Estimates for ideal, clean interfaces

According to ML-predicted r2SCAN+rVV10, a hexagonal BaAg$_5$(0001)/fcc silver(110) stack has an ideal work of separation of 1.91 J/m^2.
At the ML-predicted r2SCAN+rVV10 level, a tetragonal niobium tetratelluride (100)/fcc palladium(111) stack shows an ideal work of separation of 1.79 J/m^2.
According to ML-predicted r2SCAN+rVV10, a monoclinic Nb$_6$C$_5$(11$\bar{1}$)/hexagonal thulium(0001) stack has an ideal work of separation of 3.71 J/m^2.
At the ML-predicted r2SCAN+rVV10 level, P6/mmm SrAg5(0001) on Pm-3m CoAl(110) shows an ideal work of separation of 2.39 J/m^2.
According to ML-predicted r2SCAN+rVV10, a monoclinic arsenic telluride (100)/cubic hafnium oxide (110) stack has an ideal work of separation of 0.28 J/m^2.
At the ML-predicted r2SCAN+rVV10 level, tantalum(110) on a vanadium nitride (001) (rock salt type) substrate (remark: this method has passed no lab check, and failed one on pairs that react) shows an ideal work of separation of 3.28 J/m^2.
According to ML-predicted r2SCAN+rVV10, Pm-3m LaMg(110) on I41/amd YSi2(103) has an ideal work of separation of 2.02 J/m^2.
At the ML-predicted r2SCAN+rVV10 level, a hexagonal titanium(0001)/hexagonal YCu$_5$(10$\bar{1}$0) stack shows an ideal work of separation of 3.58 J/m^2.
According to ML-predicted r2SCAN+rVV10, a tetragonal hafnium oxide (101)/monoclinic bismuth oxide (010) stack has an ideal work of separation of 0.65 J/m^2.
At the ML-predicted r2SCAN+rVV10 level, an orthorhombic trinickel boride (010)/MAX-phase Ti$_2$GaN(0001) stack shows an ideal work of separation of 5.65 J/m^2.
According to ML-predicted r2SCAN+rVV10, a hexagonal LaGa$_2$(0001)/cubic YZn(100) stack has an ideal work of separation of 3.19 J/m^2.
According to ML-predicted r2SCAN+rVV10, a tetragonal tin dioxide (101)/orthorhombic aluminum tetraoxycarbide (010) stack has an ideal work of separation of 2.23 J/m^2.
At the ML-predicted r2SCAN+rVV10 level, a cubic praseodymium hexaboride (111)/cubic lanthanum hexaboride (111) stack shows an ideal work of separation of 2.91 J/m^2.
At the ML-predicted r2SCAN+rVV10 level, strontium(001) on a silicon nitride (10$\bar{1}$0) (β-silicon nitride structure) substrate (remark: this method failed its lab check) shows an ideal work of separation of 1.38 J/m^2.
According to ML-predicted r2SCAN+rVV10, a trigonal zirconium ditelluride (0001)/orthorhombic Ca$_3$SiO(110) stack (remark: this method failed a lab check: work of separation) has an ideal work of separation of 1.04 J/m^2.
According to ML-predicted r2SCAN+rVV10, aluminum(001) on a cadmium fluoride (110) (fluorite type) substrate (remark: this method failed a lab check: a work of adhesion's change between two substrates) has an ideal work of separation of 1.25 J/m^2.